At the ML-r2SCAN+U level, CuTi2Te4 in P2/m shows a spectral reflectance R(λ) at 633 nm of 38.6 %.

At the ML-DFT (r2SCAN) level, W5Mo4Au intermetallic in P4/mmm, tetragonal shows a spectral reflectance R(λ) at 633 nm of 60.0 %.

According to ML-r2SCAN+rVV10, CaGaAs in Pnma has a spectral reflectance R(λ) at 633 nm of 40.9 %.

At the ML-DFT (r2SCAN) level, Zn3Ga7 intermetallic in C2/m, monoclinic shows a spectral reflectance R(λ) at 633 nm of 90.9 %.

According to ML-DFT (r2SCAN), Sc2Ti2Ag2P6Se3 in R-3m has a spectral reflectance R(λ) at 633 nm of 43.3 %.

At the ML-DFT (r2SCAN) level, La2Pd3Au intermetallic in Fmmm, orthorhombic shows a spectral reflectance R(λ) at 633 nm of 45.7 %.

At the ML-DFT (r2SCAN) level, SrLu2Pd9 intermetallic in R-3m, rhombohedral shows a spectral reflectance R(λ) at 633 nm of 59.9 %.

At the ML-DFT (r2SCAN) level, V4AuC2As in P-6m2, hexagonal shows a spectral reflectance R(λ) at 633 nm of 58.8 %.